Machine-learning estimates, not calculations

ML-estimated r2SCAN+rVV10 predicts that Tl₂PtCl₆(111) [Fm3̄m] on a RbErO₂(0001) [R3̄m] substrate has a work of separation per unit area of 0.5 J m⁻².
ML-estimated r2SCAN+rVV10 predicts that CuS(0001) [P6₃/mmc] on a MoC(112̄0) [P6̄m2] substrate has a work of separation per unit area of 2.9 J m⁻².
ML-estimated r2SCAN+rVV10 predicts that Pt₃Te₄(0001) [R3̄m] on a ZnGeAs₂(110) [I4̄2d] substrate (remark: this method failed a lab check: work of separation) has a work of separation per unit area of 0.4 J m⁻².
ML-estimated r2SCAN+rVV10 predicts that TaB₂(101̄1) [P6/mmm] on a PdTe₂(0001) [P3̄m1] substrate has a work of separation per unit area of 1.1 J m⁻².
ML-estimated r2SCAN+rVV10 gives R-3c AlF3(10-14) on Pmc21 ScAlN2(110) [wurtzite (10-10)] a work of separation per unit area of 2.4 J m⁻².
ML-estimated r2SCAN+rVV10 predicts that BaZnO₂(0001) [P3₁21] on a MgAl₂Se₄(0001) [R3̄m] substrate has a work of separation per unit area of 0.2 J m⁻².
ML-estimated r2SCAN+rVV10 predicts that Fm-3m ScB12(111) on P63/mmc Tc(10-10) has a work of separation per unit area of 5.9 J m⁻².
ML-estimated r2SCAN+rVV10 gives RuB₂(110) [Pmmn] on a Pt₃Si(101̄) [C2/m] substrate a work of separation per unit area of 3.6 J m⁻².
ML-estimated r2SCAN+rVV10 predicts that Si(110) [Fd3̄m] on a HfGeTe₄(010) [Cmc2₁] substrate has a work of separation per unit area of 0.8 J m⁻².
ML-estimated r2SCAN+rVV10 gives ZrSi₂(001) [Cmcm] on a SrTl(100) [Pm3̄m] substrate a work of separation per unit area of 1.4 J m⁻².
ML-estimated r2SCAN+rVV10 predicts that TiB(210) [Pnma] on an IrSi(101) [Pnma] substrate has a work of separation per unit area of 3.7 J m⁻².
ML-estimated r2SCAN+rVV10 gives Pm-3m LaZn(110) on Pnma Sb2S3(101) (remark: this method failed a lab check: work of separation) a work of separation per unit area of 2.1 J m⁻².